Approximate values from a learned model (not calculations)

Mn2Cd2GeTe6 [Cc] was studied in ML-r2SCAN+rVV10, where its bulk modulus K equals 30.1 GPa. Cs6Zn3Si3SnTe12Se2 [P2/m] was studied in ML-r2SCAN+rVV10, where its bulk modulus K equals 16.3 GPa. Sc4Zn2NiGeB12 [P1] was studied in ML-DFT (r2SCAN), where its bulk modulus K equals 180 GPa. Cs6PbSe4 [P63mc] was studied in ML-r2SCAN+rVV10, where its bulk modulus K equals 14.9 GPa. Nb7InAg6O24 [P-6m2] was studied in ML-DFT (r2SCAN), where its bulk modulus K equals 175 GPa. Within ML-r2SCAN+rVV10, AsTeSe4 [P2/m] is found to have a bulk modulus K of 36.4 GPa. Within ML-DFT (r2SCAN), Sr2Au4Zn3Cu [P-4m2] is found to have a bulk modulus K of 76 GPa. Ta4ZnAlN2 [P-6m2] was studied in ML-DFT (r2SCAN), where its bulk modulus K equals 215 GPa. Within ML-DFT (r2SCAN), Ti2MnCu2Cd2 [I4/mmm] is found to have a bulk modulus K of 103 GPa. Within ML-DFT (r2SCAN), NiGa26As27 [F-43m] is found to have a bulk modulus K of 72 GPa. TaSc5 [Cmmm] was studied in ML-DFT (r2SCAN), where its bulk modulus K equals 67 GPa. Within ML-DFT (r2SCAN), SrCaLa28Y2 [P4mm] is found to have a bulk modulus K of 22.5 GPa.